Surrogate-model predictions for known or invented materials (not simulated directly)

We ran ML-r2SCAN meta-GGA on tetragonal LaPt2Zn9 in No. 141 and found that its bulk modulus is 113 GPa.
We ran ML-r2SCAN+rVV10 on orthorhombic Mg2SnSe4 in No. 74 and found that its bulk modulus is 56 GPa.
We ran ML-r2SCAN meta-GGA on rhombohedral Dy3S2 in No. 166 and found that its bulk modulus is 79 GPa.
We ran ML-r2SCAN meta-GGA on orthorhombic CuSiPTe in No. 29 and found that its bulk modulus is 75 GPa.
We ran ML-r2SCAN meta-GGA on monoclinic CrRh2Te4 in No. 12 and found that its bulk modulus is 69 GPa.
When trigonal ScRu3Sn2 in No. 164 is calculated with ML-r2SCAN meta-GGA, the bulk modulus is 191 GPa.
When tetragonal Mn6Ga2H in No. 99 is calculated with ML-r2SCAN meta-GGA, the bulk modulus is 83 GPa.
We ran ML-r2SCAN meta-GGA on cubic Ca4AgGa12 in No. 229 and found that its bulk modulus is 58 GPa.
We ran ML-r2SCAN meta-GGA on monoclinic Li2U4W4O25 in No. 15 and found that its bulk modulus is 51.1 GPa.
When orthorhombic Ir5Ga4 in No. 44 is calculated with ML-r2SCAN meta-GGA, the bulk modulus is 237 GPa.
When rhombohedral Cd2In2Se5 in No. 160 is calculated with ML-r2SCAN+rVV10, the bulk modulus is 45.3 GPa.
When triclinic Ag2Mn3(P2O7)2 in No. 2 is calculated with ML-r2SCAN+U, the bulk modulus is 94 GPa.
When hexagonal Rh2Al13 in No. 182 is calculated with ML-r2SCAN meta-GGA, the bulk modulus is 116 GPa.
We ran ML-r2SCAN+rVV10 on orthorhombic Tm(OH)2Cl in No. 62 and found that its bulk modulus is 70 GPa.
We ran ML-r2SCAN meta-GGA on BaLiScS3 in C2/m and found that its bulk modulus is 56 GPa.
We ran ML-r2SCAN+rVV10 on triclinic Se12H32N2O20P4Mn6 in No. 2 and found that its bulk modulus is 26.7 GPa.
We ran ML-r2SCAN+D4 on rhombohedral Mo5P4Se2 in No. 160 and found that its bulk modulus is 105 GPa.
We ran ML-r2SCAN meta-GGA on orthorhombic NbRu6Al5 in No. 71 and found that its bulk modulus is 229 GPa.
We ran ML-r2SCAN meta-GGA on orthorhombic La3Mg4Al4 in No. 71 and found that its bulk modulus is 51.2 GPa.
We ran ML-r2SCAN+rVV10 on monoclinic TiNiPb2O6 in No. 12 and found that its bulk modulus is 162 GPa.
We ran ML-r2SCAN+rVV10 on monoclinic C16H12CdN6S4 in No. 14 and found that its bulk modulus is 14.3 GPa.
When tetragonal YPd2Sn2 in No. 129 is calculated with ML-r2SCAN meta-GGA, the bulk modulus is 105 GPa.
We ran ML-r2SCAN meta-GGA on orthorhombic Dy2BiO in No. 59 and found that its bulk modulus is 81 GPa.
We ran ML-r2SCAN meta-GGA on monoclinic KBeH3 in No. 14 and found that its bulk modulus is 17.6 GPa.
We ran ML-r2SCAN meta-GGA on hexagonal ZrPd2Ga3 in No. 191 and found that its bulk modulus is 147 GPa.
When V3Co10Sn4W3 in I4/mmm is calculated with ML-r2SCAN meta-GGA, the bulk modulus is 198 GPa.
We ran ML-r2SCAN meta-GGA on orthorhombic Y21Ni7Rh12 in No. 72 and found that its bulk modulus is 93 GPa.
When tetragonal Mn6Sn2Bi3Sb in No. 122 is calculated with ML-r2SCAN meta-GGA, the bulk modulus is 48.4 GPa.
When orthorhombic Mo3Pt2Au in No. 25 is calculated with ML-r2SCAN meta-GGA, the bulk modulus is 266 GPa.
We ran ML-r2SCAN meta-GGA on monoclinic lithium orthoniobate in No. 15 and found that its bulk modulus is 97 GPa.
When tetragonal CoNi9Ge2 in No. 123 is calculated with ML-r2SCAN meta-GGA, the bulk modulus is 214 GPa.
When Sc4Zr5Mn2C8 in C2/m is calculated with ML-r2SCAN meta-GGA, the bulk modulus is 142 GPa.